compound  symmetry  case  theory  remark  result
Ag2CdAs6  P21/c  -  ML-PBEsol+U  without LO-TO splitting  highest-frequency Γ mode without LO–TO splitting 253 cm⁻¹
glassy 74.2SiO2–17B2O3–8.8Na2O (mol%)  -  -  ML-r²SCAN with HSE06's shift  a learned potential made the glass; this method failed a lab check  predicted E_Tauc 7.25 eV
K1 Rb7 S16 Se8 Sn8  Pc  T = 300 K  ML-r2SCAN meta-GGA  -  isotopically pure lattice thermal conductivity 0.304 W/(m·K)
interface of SrSnO3 with Ba0.5Sr0.5Hf0.25Ti0.75O3, strained to BiScO3 (001)  -  -  an ML model of a dielectric-dependent hybrid with spin–orbit coupling  this method failed a lab check  conduction-band edge of Ba0.5Sr0.5Hf0.25Ti0.75O3 above that of SrSnO3 -0.11 eV